Crystal; Symmetry; Theory; B0 [GPa]
As2Cr3La20S9Se6; P63/mmc; ML-r²SCAN+rVV10; 71
AsBr2Gd2; P-3m1; ML-r²SCAN+U+rVV10; 30.6